Predictions of a model fitted to DFT (not calculations).

BiAuS3 (No. 62); ML-r²SCAN; infrared intensity sum 1688 km/mol
NaScNH5 (No. 61); ML-r²SCAN+rVV10; vibrational energy at 0 K 176 meV/atom
BaRhP4 (No. 63); ML-r²SCAN; interband part of Im ε(ω) at a photon energy of 1.5 eV 14.0
Y2Zr3Ga2NiAs3Au (No. 119); ML-r²SCAN; θ_Debye 342 K